ML estimates (not first-principles results):

When ordered Sn0.75Ge0.25S (space group R3) is calculated with ML-r2SCAN+rVV10, the enthalpy of formation is -0.4 eV per atom.

When Ba2 I1 O4 P1 (space group P2_1/c) is calculated with ML-r2SCAN, the enthalpy of formation is -3.0 eV per atom.

We ran ML-r2SCAN+rVV10 on ScTaCo2Bi2 (space group I-42d) and found that its enthalpy of formation is -0.3 eV per atom.

When Ca2 Sn9 Sr1 (space group P4/mmm) is calculated with ML-r2SCAN, the enthalpy of formation is -0.3 eV per atom.

When Ca2 Co1 La1 Sr1 (space group P4/mmm) is calculated with ML-r2SCAN, the enthalpy of formation is 0.1 eV per atom.

When Sr2MgPtO6 (space group Pc) is calculated with ML-r2SCAN, the enthalpy of formation is -2.1 eV per atom.

We ran ML-r2SCAN on Dy1 O3 Ra2 S3 Sb1 (space group P-1) and found that its enthalpy of formation is -2.3 eV per atom.

When Co2 In2 Zr3 (space group Cmmm) is calculated with ML-r2SCAN, the enthalpy of formation is -0.3 eV per atom.